Estimates from a network trained on simulations for possibly hypothetical materials (not first-principles results).

Calculations on rhombohedral RhIrNiCuO₆ [R3] with ML-DFT (r2SCAN) yield a first moment of the normalized phonon density of states of 358 cm-1. Calculations on tetragonal Au₂Pd₂Ca [I4/mmm] with ML-DFT (r2SCAN) yield an opaque-surface solar absorptance α_sol of 42.3 %. Calculations on C16H8F4Br2N2O2 [P-1] with ML-r2SCAN + SOC yield a hole-band spin splitting of 0.00 meV. Calculations on tetragonal Sc₂IF₅ [P4/mbm] with ML-DFT (r2SCAN) yield an estimated Eg (direct) of 3.23 eV.